Estimates from a network trained on simulations for possibly hypothetical materials.

Within ML-r2SCAN meta-GGA, amorphous SiO2/HfO2 with an oxide layer of Ac, at 3.6×10¹⁴ cations/cm² (remark: a learned potential made the glass; this method failed a lab check; the HfO2 is largely crystalline) is found to have a threshold shift of -0.599 V.
Within ML-r2SCAN with hybrid band edges, an a-Sn$_{0.6}$Ti$_{0.4}$O$_{2}$/MoS$_{2}$ monolayer gate stack (remark: a learned potential made the glass; this method failed a lab check) is found to have an electron barrier of -0.22 eV.
Within ML-r2SCAN meta-GGA, a dilute Bi solute in W (Im-3m) is found to have a heat of solution from its element of 3.99 eV.
Within ML-r2SCAN+rVV10, amorphous Al$_{0.68}$Se$_{0.29}$As$_{0.03}$ (remark: a learned potential made the glass) is found to have a density of 3.34 g/cm³.
Within ML-r2SCAN meta-GGA, Sr2HfTiN4 (P4mm) is found to have a bulk modulus of 125 GPa.
the InAs$_{0.25}$P$_{0.75}$–Zn$_{0.25}$Cd$_{0.125}$Mg$_{0.625}$Se heterointerface (substrate: InP(001)) was studied in ML-HSE06 with spin–orbit coupling (remark: this method failed a lab check), where its electron barrier from the first layer into the second equals 0.61 eV.
amorphous Te$_{0.46}$S$_{0.29}$Ta$_{0.25}$ was studied in ML-r2SCAN with HSE06's shift (remark: a learned potential made the glass; this method failed a lab check), where its estimated Tauc gap equals 1.24 eV.
Pd3Ta on amorphous Al2O3 with 7 O/nm² between them was studied in ML-r2SCAN meta-GGA (remark: a learned potential made the glass), where its unrelaxed work of separation equals 2.58 J/m².
the WSSe monolayer (S side down)/Zn(0001) interface was studied in ML-r2SCAN+rVV10 with HSE06 band edges (remark: this method failed a lab check), where its electron barrier equals 0.37 eV.
the InP$_{0.0625}$Sb$_{0.9375}$–InSb heterointerface (substrate: GaSb(001)) was studied in ML-HSE06 with spin–orbit coupling (remark: this method failed a lab check), where its hole barrier from the first layer into the second equals -0.05 eV.
amorphous Sn$_{0.49}$Se$_{0.35}$Sb$_{0.16}$ was studied in ML-r2SCAN+rVV10 (remark: a learned potential made the glass), where its Young's modulus equals 31.6 GPa.
amorphous Si3N4 on 4H-SiC was studied in ML-r2SCAN with hybrid band edges (remark: a learned potential made the glass; this method failed a lab check), where its electron barrier equals 1.37 eV.
Within ML-r2SCAN with HSE06 band edges, interstitial H in CuCoO2 (I-42d) (in the growth that favours it most) (remark: further charges may be stable) is found to have a formation energy with Fermi level in mid gap of 0.93 eV.
Within ML-r2SCAN meta-GGA, ordered W$_{0.1875}$Mo$_{0.8125}$ (Amm2) is found to have a plasma frequency of 7.56 eV.
Within ML-r2SCAN meta-GGA, a neutral vacant N site (VN) in Zr$_{6}$AlN$_{4}$ (Cmcm) (under nitrogen-rich conditions) is found to have a formation energy of 3.57 eV.
Within ML-r2SCAN meta-GGA, Zn$_{4}$BaO$_{5}$ (P1) (remark: without LO-TO splitting) is found to have a highest zone-center phonon frequency of 622 cm⁻¹.